Neural-network predictions for possibly hypothetical materials (not simulated directly).

## Pt (Fm-3m), dilute La solute
ML-DFT-r2SCAN results
heat of solution with respect to the pure elemental solute: -2.50 eV

## Sb impurity in Cu at T = 800 K
ML-DFT-r2SCAN results
Gibbs free energy of grain boundary segregation: -0.71 eV

## a-Ga–Si–Sb (30 at.% Ga, 19 at.% Si and 51 at.% Sb)
ML-r2SCAN+rVV10 results
remark: a learned potential made the glass
formation energy per atom (E_form): 0.08 eV/atom

## HoNbSn2 (P2_1/m, monoclinic), (100) face
ML-DFT-r2SCAN results
work function: 3.76 eV